PrHg(100) (Pm-3m)/Bi2GeO5(100) (Cmc21) interface; ML-r²SCAN+rVV10 (remark: this method failed a lab check); interface separation energy: 3.74 J m-2
YOF(0001) (R-3m)/CuGaS2(101) (I-42d) interface; ML-r²SCAN+rVV10 (remark: this method failed a lab check); interface separation energy: 0.34 J m-2
GeTe(11-20) (R3m)/La3TaO7(001) (Cmcm) interface; ML-r²SCAN+rVV10 (remark: this method failed a lab check); interface separation energy: 0.83 J m-2
NbAs(001) (I41md)/MgO(100) (Fm-3m) interface; ML-r²SCAN+rVV10 (remark: this method failed a lab check); interface separation energy: 1.13 J m-2